# Properties predicted by machine learning for materials that may not exist (not calculations)

When paired Nb-on-Mg and Mg-on-Nb antisites in columbite magnesium niobate (charge: 0) is calculated with ML-r2SCAN, the formation energy of a close antisite pair is 1.89 eV.
When the (212) surface plane of intermetallic Y3AgGa2 (space group P4/mmm) is calculated with ML-PBEsol, the work function is 3.44 eV.
When amorphous Ge16As13Si12Se59 is calculated with ML-r2SCAN+rVV10 (remark: a learned potential made the glass), the formation energy per atom is -0.22 eV/atom.
When the (010) surface of Be3Se2S (space group Cc) (from the bulk band edges) is calculated with ML-HSE06, the VBM depth below vacuum is 6.55 eV.
We ran ML-r2SCAN on yttrium thulium zinc germanide (Y3Tm12Zn15Ge23) (space group P-6) and found that its shear modulus is 55 GPa.
When a single barium impurity atom in bismuth-II is calculated with ML-r2SCAN+rVV10, the solution enthalpy referenced to the pure solute element is -1.81 eV.
We ran ML-r2SCAN with HSE06 band edges on AlN(000-1) covered by ScPd2Ga (remark: this method failed a lab check) and found that its φ_Bn is 1.98 eV.
When Hg2MgSeS2 (space group Cmc2_1) is calculated with ML-GW (G0W0 from HSE06), the predicted VBM–CBM gap is 1.89 eV.
We ran ML-r2SCAN+rVV10 on CsNaAl2Cl8 (space group R-3) and found that its average electron effective mass is 0.45 m_e.
When amorphous Co68Nb12Si9Hf11 is calculated with ML-r2SCAN (remark: a learned potential made the glass), the material density is 9.56 g/cm³.
We ran ML-r2SCAN with HSE06 band edges on InP(100) covered by Mo5Si3 (remark: this method failed a lab check) and found that its φ_Bn is 0.39 eV.
We ran an ML model of a learned potential on a-Al18.4La16Si4.7O60.9 and found that its mass density ρ_m is 4.46 g/cm³.
When Li(110) deposited on Li2O(111) is calculated with ML-r2SCAN+rVV10 (remark: this method failed a lab check), the W_sep is 0.37 J/m^2.
We ran ML-HSE06 on a-Si12.4Ta10.7Al5.9Ti3.6O67.5 (remark: a learned potential made the glass) and found that its predicted E_g (with band tails) is 4.59 eV.
We ran ML-r2SCAN on CeCdAs2P (space group P21) (temperature: 300) and found that its average lattice thermal conductivity κ_L at 300 K without isotope scattering (Boltzmann transport equation, r2SCAN) is 2.62 W/mK.
When ZnS(001) covered by Ta3B4 is calculated with ML-r2SCAN, the γ_int is 1.48 J/m^2.
When the (100) surface plane of barium gold phosphide (Ba2Au2P) (space group C2/m) is calculated with ML-BEEF-vdW, on RPBE's structures, the adsorption energy ΔE_H calculated with the BEEF-vdW functional is -0.22 eV.
When V on Ca's site in CaF2 (space group Fm-3m) is calculated with ML-HSE06 (remark: further charges may be stable), the (0/-) CTL above the VBM is 8.46 eV.
We ran ML-r2SCAN on SrGaAsO (space group Cmcm) and found that its average electron effective mass is 0.233 m_e.
When the (11-21) surface of PrCoSn (space group P-62m) is calculated with ML-r2SCAN, the γ_surf is 1.04 J/m^2.
We ran ML-r2SCAN with HSE06 band edges on AlN(000-1) covered by Ti3Ir (remark: this method failed a lab check) and found that its φ_Bn is 1.61 eV.
We ran ML-r2SCAN+U on potassium nickel indium fluoride (KNiInF6) (space group Imma) and found that its shear modulus is 25.3 GPa.
When the ML WSSe (Se side down)/Tl(10-10) interface is calculated with ML-r2SCAN+rVV10 with HSE06 band edges (remark: this method failed a lab check), the φ_Bn is 0.59 eV.
We ran ML-r2SCAN on the (100) surface plane of strontium indium nitride (Sr3InN) (space group Pm-3m) and found that its work function is 2.64 eV.